To the reader: each result here is what a machine-learned model estimates the named functional would give, not a calculation or measurement. Some random noise has been added.

The ML-estimated r²SCAN+rVV10 result for the interfacial work of separation of an interface holding oxygen impurities at 1.1e15 cm⁻² between AgMg (110) and rhombohedral MoB2-structured MoB2 (10-14) (remark: this method has passed no lab check, and failed one on pairs that react) is 2.28 J m⁻².
Our ML-estimated HSE estimate of the binding energy (positive if they attract) (between neutral defects) for the complex formed by an interstitial Co atom and an interstitial S atom (Coᵢ–Sᵢ) in zincblende GaSb (F-43m) is 1.4 eV.
With the ML-estimated r²SCAN+rVV10 functional, the impurity-modified work of separation for the interface between Pt (111) and SiO2 (001) (α-cristobalite type) containing nitrogen at a dose of 9.0e14 cm^-2 (remark: this method failed a lab check: a work of adhesion's change between two substrates) works out to 0.91 J m⁻².
With ML-estimated r²SCAN, the segregation energy per dopant atom for the fluorine interstitial placed at the Pd2Ga (relaxed from COD 8102983)-on-Si (110) interface (remark: an idealized interface) is about -0.96 eV.
Note that the ML-estimated r²SCAN+rVV10 relaxed film-substrate work of separation for Ru (0001) bonded to delafossite-structured PdCoO2 (01-12) with oxygen at 8.7 atoms per nm² in between (remark: this method has passed no lab check, and failed one on pairs that react) is 1.7 J m⁻².
Turning to the complex formed by the arsenic vacancy and silicon replacing boron in cubic boron arsenide, the ML-estimated HSE binding energy (positive if they attract) (between neutral defects) amounts to 2.80 eV.
The ML-estimated HSE data give the binding energy (neutral pair relative to its separate neutral parts, positive if bound) for an extra ruthenium atom on the monolayer in the first coordination shell of a single carbon atom replacing W in ML WSe2 as about 5.4 eV.
We consider scandium at an interstitial site at the junction of amorphous Ta0.7Ga0.3O2.2 and Si (001) (remark: an idealized interface; a learned potential made the glass), for which the ML-estimated r²SCAN bulk-to-interface transfer energy (dopant energy at the best interface site minus that in the semiconductor) is about -4.33 eV.
This section concerns a single Se3V defect in α-germanium with interstitial sulfur attached, whose attachment energy (one extra neutral interstitial joining a neutral cluster, positive if bound) in ML-estimated HSE is about 1.5 eV.
Applied to Se at the As position complexed with O at the As position (Se_As–O_As) in cubic boron arsenide, ML-estimated HSE gives the binding energy (positive if they attract) (between neutral defects) as 0.92 eV.
Applied to an O–Ni defect pair (O$_{Si}$–Ni$_{i}$) in diamond cubic Si, ML-estimated HSE gives the binding energy E$_b$ (neutral defects, energy released on pairing) as 1.3 eV.
For a pair made of a fluorine dopant on an oxygen site and platinum at an interstitial site in bixbyite indium(III) oxide (Ia$\bar{3}$), the ML-estimated HSE binding energy (positive if they attract) (between neutral defects) is 0.2 eV.
Note that the ML-estimated HSE pairing energy (positive = bound) for neutral pair from neutral constituents for a defect pair of copper in an interstitial position and chlorine in an interstitial position in cubic ZnSe is about 2.2 eV.
Within ML-estimated r²SCAN, the dopant segregation energy for ZrNi2Ga on Ge (110) with sulfur at a site normally held by Ge at the interface (remark: an idealized interface) comes to -3.54 eV.
For Mg (0001) on W-terminated tungsten carbide-structured WC (0001) with 6.1e14 atoms/cm² of fluorine where the two meet (remark: this method has passed no lab check, and failed one on pairs that react), the relaxed interfacial work of separation expected from ML-estimated r²SCAN+rVV10 is 2.1 J m⁻².
ML-estimated r²SCAN puts the best-site segregation energy (interface minus semiconductor interior) for substitutional gallium at the junction of W5Si3 and Si (111) (remark: an idealized interface) at about -0.98 eV.
In the ML-estimated r²SCAN description of CuAu (101) deposited over 9.3 atoms/nm² of carbon on SiC (11-20) (4H type) (remark: not checked against measurements), the work of separation (relaxed, with the impurity staying on whichever surface gives the lower energy) is about 0.83 J m⁻².
With the ML-estimated r²SCAN functional, the segregation energy (final minus initial energy as the dopant leaves the semiconductor interior for the best interface site) for a single zinc atom replacing Si sitting between the Cd film and the Si (111) surface (remark: an idealized interface) works out to -1.37 eV.
